Neural-network predictions for possibly hypothetical materials (not calculations):

Q: What does ML-r2SCAN give for the (10-10) surface plane of hexagonal Mg<sub>3</sub>GeO<sub>5</sub> (space group No. 186)?
A: The ionization potential (IP) is 5.67 eV.

Task: estimate the ML-r2SCAN+rVV10 result for the (001) surface plane of monoclinic MgBiSe<sub>3</sub> (space group No. 12).
Answer: ionization potential (IP) 5.53 eV

Task: estimate the ML-r2SCAN+rVV10 result for the (010) surface plane of orthorhombic Si<sub>3</sub>Pt<sub>7</sub>O<sub>20</sub> (space group No. 65).
Answer: ionization potential (IP) 6.97 eV

Q: What does ML-r2SCAN+U give for the (010) surface plane of orthorhombic iron phosphate (space group No. 61)?
A: The ionization potential (IP) is 8.25 eV.

Q: What does ML-r2SCAN give for the (01-12) surface plane of trigonal Nd<sub>2</sub>TeS<sub>2</sub> (space group No. 164) (remark: 4f levels left out)?
A: The ionization potential (IP) is 5.31 eV.

Task: estimate the ML-r2SCAN result for the (010) surface plane of orthorhombic lithium aluminum telluride (space group No. 33).
Answer: ionization potential (IP) 5.91 eV

Task: estimate the ML-r2SCAN result for the (041) surface of TlHg2O2(BO3) (space group Pbam).
Answer: ionization potential (IP) 6.36 eV

Q: What does ML-r2SCAN+rVV10 give for the (010) surface of Nb6I13Br (space group Aea2)?
A: The ionization potential (IP) is 5.12 eV.

Task: estimate the ML-r2SCAN result for the (001) surface plane of tetragonal Cu<sub>3</sub>MgAl<sub>8</sub>O<sub>16</sub> (space group No. 115).
Answer: ionization potential (IP) 5.61 eV

Q: What does ML-r2SCAN+rVV10 give for the (111) surface plane of triclinic VSiNiSb<sub>2</sub>F<sub>19</sub> (space group No. 2)?
A: The ionization potential (IP) is 7.71 eV.

Task: estimate the ML-r2SCAN result for the (100) surface of Ra2BaNb2O8 (space group C2/c).
Answer: ionization potential (IP) 4.94 eV

Q: What does ML-r2SCAN give for the (11-2) surface of Ac2SbH3 (space group C2/m)?
A: The ionization potential (IP) is 3.77 eV.